Compound  Symmetry  System  Method  Remark  Result
hexagonal PtSb(10-10)/orthorhombic ScAlN2(100) [wurtzite (11-20)] interface  -  -  ML-r2SCAN+rVV10 with HSE06 band edges  this method failed a lab check  Schottky barrier Φ_n 2.29 eV
Na2Mg7  P-3m1  -  ML-DFT-r2SCAN  -  mean linear CTE at 300 K 26.5 10⁻⁶/K
WSi2(101)–Pb(001) interface  -  -  ML-r2SCAN+rVV10  this method failed a lab check  work of separation 1.38 J/m²
iron calcium boride Fe2CaB18  P4/mmm  (110) face  an ML model of the study of adsorption in HSE06 (starting from r2SCAN's structures)  -  S adsorption energy (HSE06) -2.22 eV
Ge12Se58S30 glass  -  -  ML-r2SCAN with HSE06's shift  a learned potential made the glass; this method failed a lab check  predicted optical band gap (Tauc) 1.85 eV
bromine in iridium at 550 K  -  -  ML-DFT-r2SCAN  -  grain-boundary segregation free energy ΔG_seg -1.82 eV
Al0.53Hf0.29Si0.18O0.796N0.626 glass  -  -  ML-DFT-r2SCAN  a learned potential made the glass  static relative permittivity 12.8
potassium scandium oxide KSc5O8  C2/m  (131) face  ML-r2SCAN+rVV10  -  surface energy 1.08 J/m²
barium platinum oxide Ba3Pt2O9  R-3c  -  ML-DFT-r2SCAN  without LO-TO splitting  maximum zone-center phonon frequency (no LO-TO splitting) 682 cm⁻¹
Ga10Ge17Sb10Se63 glass  -  -  an ML model of a learned potential  -  ρ_mass 4.52 g/cm3
amorphous Zr58Si16La16Ti10 oxide  -  -  ML-r2SCAN+rVV10  a learned potential made the glass  mass density ρ_m 5.03 g/cm3
TlErO2  C2/c  F on O's site, in the growth that favours it most  ML-r2SCAN with HSE06 band edges  further charges may be stable  formation energy with the Fermi level at midgap 0.40 eV
(TiO2)0.88(GeO2)0.12 glass  -  -  ML-r2SCAN+rVV10  a learned potential made the glass  elastic modulus 114 GPa
calcium in aluminum at 400 K  -  -  ML-DFT-r2SCAN  -  grain-boundary segregation free energy ΔG_seg -1.14 eV
interface of AlGaAs (Al fraction 0.375) with ZnMgS (Zn fraction 0.1875) (substrate: Ge(001))  -  -  ML-HSE06+SOC  this method failed a lab check  barrier height for electrons going from Al0.375Ga0.625As to Zn0.1875Mg0.8125S 0.02 eV
hafnium niobium vanadium boride HfNbV2B4  Pmm2  -  ML-DFT-r2SCAN  -  bulk elastic modulus 252 GPa